Fm3̄m SrTe(100)/P4/nmm BiOF(001) junction by ML-r2SCAN+rVV10 with HSE06 band edges → E_v(film) - E_v(substrate) 3.32 eV